Machine-learning estimates, not calculations

ML-estimated HSE06 predicts that a complex of substitutional calcium on the gallium sublattice and a copper atom at an interstitial site in wurtzite GaN (remark: shallow levels aren't counted) has a +1/0 charge-state transition energy above the VBM of 1.18 eV. ML-HSE06 gives a nearest-neighbor pair of a Cu_i interstitial and molybdenum at a gallium site in zinc-blende GaAs (F-43m) a charge-neutral pair binding energy of 0.95 eV. estimated HSE06 predicts that Al on Ti's site next to C on O's site in rutile TiO2 (P42/mnm) (remark: shallow levels aren't counted) has an energy of the +5/+3 transition below the conduction band bottom of 1.25 eV. ML-HSE06 predicts that C in place of one Si atom next to a Te_N substitution in beta-Si3N4 (P63/m) has a binding energy (Fermi level at the conduction band's bottom) of 2.9 eV.